Y2CoAl4Si2 (I4/mmm); ML-r2SCAN; reflectance (550 nm) 45.1 %
LuIn8Fe2BC3 (I4mm); ML-r2SCAN; reflectance (550 nm) 56.0 %
Ti4CuC3 (P63/mmc); ML-r2SCAN; reflectance (550 nm) 47.9 %
Pd2Al (I4/mmm); ML-r2SCAN; reflectance (550 nm) 61.4 %
Mg3InGa2Ag (R3m); ML-r2SCAN; reflectance (550 nm) 68.6 %
Sr2PdAl7 (P-4m2); ML-r2SCAN; reflectance (550 nm) 60.3 %
KCaReH9 (Pnma); ML-r2SCAN; reflectance (550 nm) 15.7 %
Nb5Ir4Pt (P4/mmm); ML-r2SCAN; reflectance (550 nm) 57.9 %